Machine-learning estimates, not calculations

Im-3m lithium(100)/R-3m Ca2PI(10-14) interface | estimated r²SCAN+rVV10 (remark: this method failed a lab check: work of separation) | interfacial work of separation: 0.58 J m⁻²
Pm-3m ScPd3(100)/Pm-3m Sr3SnO(100) interface | estimated r²SCAN+rVV10 | interfacial work of separation: 2.13 J m⁻²
R32 trinickel diselenide (10-11)/Pm-3n Mo3Ga(110) interface | estimated r²SCAN+rVV10 | interfacial work of separation: 3.24 J m⁻²
I4/mmm NbGa3(001)/P31c silicon nitride (10-10) interface | estimated r²SCAN+rVV10 (remark: this method failed a lab check: work of separation) | interfacial work of separation: 2.13 J m⁻²
Pm-3m nickel monoaluminide (110)/R-3m RbYS2(10-14) interface | estimated r²SCAN+rVV10 (remark: this method failed a lab check: work of separation) | interfacial work of separation: 0.71 J m⁻²
Fm-3m vanadium nitride (100)/Cmc21 strontium bismuth tantalate (100) interface | estimated r²SCAN+rVV10 (remark: this method failed a lab check: work of separation) | interfacial work of separation: 1.28 J m⁻²
P6/mmm ScB2(11-20) on P42/mnm ZnF2(101) | estimated r²SCAN+rVV10 (remark: this method failed a lab check: work of separation) | interfacial work of separation: 2.23 J m⁻²
Fd-3m LaRu2(100)/F-43m cadmium selenide (100) interface | estimated r²SCAN+rVV10 (remark: this method failed a lab check: work of separation) | interfacial work of separation: 2.08 J m⁻²
P-3m1 platinum ditelluride (0001)/Pm-3m cesium lead fluoride (100) interface | estimated r²SCAN+rVV10 (remark: this method failed a lab check: work of separation) | interfacial work of separation: 0.32 J m⁻²
Fm-3m nickel(111)/F-43m gallium nitride (110) interface | estimated r²SCAN+rVV10 (remark: this method failed a lab check: work of separation) | interfacial work of separation: 2.25 J m⁻²
Pm-3m TbZn(111)/P42/mnm tantalum dioxide (101) interface | estimated r²SCAN+rVV10 | interfacial work of separation: 2.51 J m⁻²
P-3m1 Zr5Te6(10-11)/Pna21 zinc chloride (010) interface | estimated r²SCAN+rVV10 (remark: this method failed a lab check: work of separation) | interfacial work of separation: 0.66 J m⁻²
Pm-3m BaMoO3(100)/Fm-3m cesium zirconium chloride (110) interface | estimated r²SCAN+rVV10 (remark: this method failed a lab check: work of separation) | interfacial work of separation: 0.43 J m⁻²
C2/m Ni3Sn4(100)/C2/c bismuth vanadate (010) interface | estimated r²SCAN+rVV10 (remark: this method failed a lab check: work of separation) | interfacial work of separation: 1.28 J m⁻²
F-43m zinc telluride (111)B/Fm-3m lithium oxide (111) interface | estimated r²SCAN+rVV10 | interfacial work of separation: 0.39 J m⁻²
P63/mmc Ta2AlC(0001) on P63/mmc Nb2AlC(0001) | estimated r²SCAN+rVV10 | interfacial work of separation: 6.43 J m⁻²